Surrogate-model predictions

Q: What does surrogate HSE give for Si-site P adjacent to C-site Pt (P$_\text{Si}$–Pt$_\text{C}$) in 3C-SiC?
A: The binding energy (positive if they attract) (P_Si(+1) + Pt_C(-1) → P_Si–Pt_C(0)) is 1.39 eV.

Task: estimate the ML-estimated HSE result for Si-site Sn adjacent to interstitial vanadium in quartz (SiO$_{2}$) in P3$_{2}$21, no. 154.
Answer: binding energy (positive if they attract) (between neutral defects) 1.91 eV

Task: estimate the estimated HSE result for Hf-site Y adjacent to interstitial Li (Y$_\text{Hf}$–Li$_\text{i}$) in m-HfO$_{2}$.
Answer: binding energy (positive if they attract) (Fermi level at the host's own trapped hole's level) -0.01 eV

Task: estimate the estimated HSE result for interstitial F next to interstitial O in wurtzite GaN in P63mc.
Answer: binding energy (positive if they attract) (F_i(-1) + O_i(-2) → F_i–O_i(-3)) -0.23 eV

Q: What does ML-predicted HSE give for In-site C adjacent to interstitial F (C$_\text{In}$–F$_\text{i}$) in bixbyite In$_{2}$O$_{3}$?
A: The binding energy (positive if they attract) (C_In(+2) + F_i(0) → C_In–F_i(+2)) is 0.99 eV.

Q: What does ML-estimated HSE give for Al-site B adjacent to Al-site W (B$_\text{Al}$–W$_\text{Al}$) in 2H-AlN?
A: The binding energy (positive if they attract) (B_Al(0) + W_Al(0) → B_Al–W_Al(0)) is 0.34 eV.

Task: estimate the ML-HSE result for Hf-site B adjacent to Hf-site K (B$_\text{Hf}$–K$_\text{Hf}$) in ordered Hf$_{0.5}$Zr$_{0.5}$O$_{2}$ in Pc, no. 7 (an ordered alloy).
Answer: binding energy (positive if they attract) (Fermi level at the conduction band's bottom) 0.01 eV

Q: What does surrogate HSE give for Sn on Zr's site next to a vacancy of Zr in monoclinic ZrO2 in P21/c?
A: The binding energy (positive if they attract) (Sn_Zr(0) + v_Zr(-4) → Sn_Zr–v_Zr(-4)) is 0.27 eV.

Q: What does ML-estimated HSE give for Ga-site Ti adjacent to Ga-site Ti (Ti$_\text{Ga}$–Ti$_\text{Ga}$) in zinc-blende GaAs?
A: The binding energy (positive if they attract) (Ti_Ga(+1) + Ti_Ga(+1) → Ti_Ga–Ti_Ga(+2)) is -0.26 eV.

Task: estimate the ML-estimated HSE result for Cd-site Fe adjacent to a Cd vacancy (Fe$_\text{Cd}$–V$_\text{Cd}$) in zinc-blende CdTe in F$\bar{4}$3m, no. 216.
Answer: binding energy (positive if they attract) (Fe_Cd(0) + v_Cd(-2) → Fe_Cd–v_Cd(-2)) -0.01 eV

Q: What does ML-HSE give for substitutional C adjacent to substitutional O (C$_\text{Si}$–O$_\text{Si}$) in diamond cubic Si?
A: The binding energy (positive if they attract) (C_Si(0) + O_Si(-1) + e⁻ → C_Si–O_Si(-2)) is 1.24 eV.

Task: estimate the ML-predicted HSE result for P-site C adjacent to P-site Cl (C$_\text{P}$–Cl$_\text{P}$) in cubic InP in F$\bar{4}$3m, no. 216.
Answer: binding energy (positive if they attract) (C_P(-1) + Cl_P(+2) → C_P–Cl_P(+1)) 0.6 eV

Task: estimate the surrogate HSE result for substitutional N adjacent to interstitial Cl (N$_\text{C}$–Cl$_\text{i}$) in C in Fd$\bar{3}$m, no. 227.
Answer: binding energy (positive if they attract) (N_C(0) + Cl_i(-1) → N_C–Cl_i(-1)) 2.95 eV

Task: estimate the ML-HSE result for O-site As adjacent to Sn-site In (As$_\text{O}$–In$_\text{Sn}$) in tetragonal rutile SnO$_{2}$.
Answer: binding energy (positive if they attract) (Fermi level at the conduction band's bottom) -0.35 eV

Q: What does estimated HSE give for Al-site Be adjacent to Al-site Ta (Be$_\text{Al}$–Ta$_\text{Al}$) in alpha-Al$_{2}$O$_{3}$?
A: The binding energy (positive if they attract) (Be_Al(0) + Ta_Al(+2) → Be_Al–Ta_Al(+2)) is 0.44 eV.

Task: estimate the ML-HSE result for B on In's site next to P on In's site in CuAu-I ordered InGaAs2 in P-4m2 (an ordered alloy).
Answer: binding energy (positive if they attract) (B_In(0) + P_In(0) → B_In–P_In(0)) 0.1 eV